Estimated by a model fitted to DFT

Pd(001)–CaTiO$_{3}$(100) interface | estimated r2SCAN+rVV10 (remark: this method failed a lab check: a work of adhesion's change between two substrates) | interface separation energy: 1.09 J m-2
Ta(110)–LiNbO$_{3}$(11−20) interface | estimated r2SCAN+rVV10 (remark: this method failed a lab check: a work of adhesion's change between two substrates) | interface separation energy: 2.63 J m-2
film of hexagonal MgB$_{2}$(10-10) on cubic BAs(110) | estimated r2SCAN+rVV10 (remark: this method failed a lab check: work of separation) | work of separation per unit area: 2.11 J m-2
film of rhombohedral PdCoO$_{2}$(01-15) on cubic Mo$_{3}$Si(100) | estimated r2SCAN+rVV10 | work of separation per unit area: 4.14 J m-2